formula & symmetry & system & method & remark & result \\
\hline
F7 K1 Sr3 & P-1 & - & ML-hybrid DFT (HSE06) & - & estimated bandgap energy 8.39 eV \\
K1 Sc3 Se5 & Pnma & - & ML-DFT (r2SCAN) & - & formation enthalpy -1.93 eV atom⁻¹ \\
Ni13 Si3 Ti3 Y8 Zn1 & R-3m & (11-20)-oriented surface & ML-DFT (r2SCAN) & - & surface energy σ 1.60 J m-2 \\
amorphous Ni70Hf30 oxide & - & - & ML-r2SCAN with HSE06's shift & a learned potential made the glass; this method failed a lab check & estimated optical band gap (Tauc) 4.40 eV \\
La1 S2 Tl1 & R-3m & T = 300 K & ML-r2SCAN+rVV10 & - & isotopically pure κ$_{ph}$ 1.57 W/(m·K) \\
non-crystalline Si–Al–O–N (21.7 at.% Si, 18.5 at.% Al, 37.1 at.% O and 22.7 at.% N) & - & - & ML-r2SCAN with HSE06's shift & a learned potential made the glass; this method failed a lab check & estimated optical band gap (Tauc) 5.27 eV \\
NiPdAu3 & Cm & - & ML-DFT (PBEsol) & - & compression modulus 184 GPa \\
O8 V2 Zn3 & R-3m & (02-21)-oriented surface & ML-DFT (r2SCAN) & - & surface energy σ 0.77 J m-2 \\